| Compound | Symmetry | Method | Absorption coefficient at 589 nm from direct transitions [per μm] |
|---|---|---|---|
| triclinic Cr11Ni3O30P7Rb21 | P1 | ML-r²SCAN shifted to the HSE06 gap | 0.0 |
| Lu3O2F5 | Pnma | ML-r²SCAN shifted to the HSE06 gap | 0.0 |
| monoclinic Br6K3NaRb2 | C2/m | ML-r²SCAN shifted to the HSE06 gap + spin-orbit coupling | 0.0 |
| trigonal CdCl6InRb | P312 | ML-r²SCAN+rVV10 shifted to the HSE06 gap | 0.0 |
| orthorhombic Ca3CoSb2 | Pnma | ML-r²SCAN+rVV10 shifted to the HSE06 gap | 30.8 |
| monoclinic BeCd2Sb6 | P2_1 | ML-r²SCAN+rVV10 shifted to the HSE06 gap | 32.6 |
| triclinic ordered W0.75Mo0.25Te3O12 | P-1 | ML-r²SCAN shifted to the HSE06 gap | 0.0 |
| rhombohedral AgCaITe | R-3m | ML-r²SCAN+rVV10 shifted to the HSE06 gap | 0.0 |
| monoclinic Ba2PaRb3Se6 | C2/m | ML-r²SCAN+rVV10 shifted to the HSE06 gap | 0.0 |
| orthorhombic C3H7MnNO7 | P2_12_12_1 | ML-r²SCAN+U+rVV10 shifted to the HSE06 gap | 0.0 |
| Gd2O2Se | I4/mmm | ML-r²SCAN shifted to the HSE06 gap + spin-orbit coupling | 0.0 |
| trigonal NpO9Pb3Sb2 | P-3m1 | ML-r²SCAN shifted to the HSE06 gap | 1.2 |
| orthorhombic Bi2CuGaSe5 | Cmc2_1 | ML-r²SCAN+rVV10 shifted to the HSE06 gap | 11.9 |
| monoclinic Br5Ca4Sb | C2/m | ML-r²SCAN+rVV10 shifted to the HSE06 gap | 1.1 |
| monoclinic As4Ca3Si2 | C2/c | ML-r²SCAN shifted to the HSE06 gap | 3.5 |
| rhombohedral F32La6OPb8 | R-3 | ML-r²SCAN shifted to the HSE06 gap | 0.0 |
| triclinic AsCaK3O6Sr | P-1 | ML-r²SCAN shifted to the HSE06 gap | 0.0 |
| C18H16BNO4 | Cc | ML-r²SCAN+rVV10 shifted to the HSE06 gap | 0.0 |
| triclinic C7H8BrNO | P-1 | ML-r²SCAN+rVV10 shifted to the HSE06 gap | 0.0 |
| monoclinic Bi2K3Pa3S18Y4 | Cc | ML-r²SCAN+rVV10 shifted to the HSE06 gap | 0.0 |
| monoclinic Ga2O6PuV | C2/c | ML-r²SCAN+U shifted to the HSE06 gap | 0.0 |
| monoclinic ISe | C2/m | ML-r²SCAN+rVV10 shifted to the HSE06 gap | 4.6 |
| rhombohedral Br9Rb3Sm2 | R-3c | ML-r²SCAN+rVV10 shifted to the HSE06 gap | 0.0 |
| orthorhombic Mg3N4W | Pmn2_1 | ML-r²SCAN shifted to the HSE06 gap | 0.0 |